# Approximate values from a learned model (not first-principles results)

When Nb3CrGa2C2 (P3m1) is calculated with ML-r²SCAN, the ρλ along the worst axis is 67 ×10⁻¹⁶ Ω m².
We ran ML-r²SCAN on Sc2PtSe (Cmcm) and found that its ρλ along the worst axis is 57 ×10⁻¹⁶ Ω m².
We ran ML-r²SCAN on YScSi2 (Immm) and found that its ρλ along the worst axis is 38.3 ×10⁻¹⁶ Ω m².
When SrLaAg10 (Pmmm) is calculated with ML-r²SCAN, the ρλ along the worst axis is 22.8 ×10⁻¹⁶ Ω m².
We ran ML-r²SCAN on Ca2Zn3SiGe4 (P-4m2) and found that its ρλ along the worst axis is 171 ×10⁻¹⁶ Ω m².
We ran ML-r²SCAN on Ba2HfIn (P3m1) and found that its ρλ along the worst axis is 118 ×10⁻¹⁶ Ω m².
When YMnNiC2 (I-4m2) is calculated with ML-r²SCAN, the ρλ along the worst axis is 16.9 ×10⁻¹⁶ Ω m².
We ran ML-r²SCAN on Pt3Se4 (C2/m) and found that its ρλ along the worst axis is 36.8 ×10⁻¹⁶ Ω m².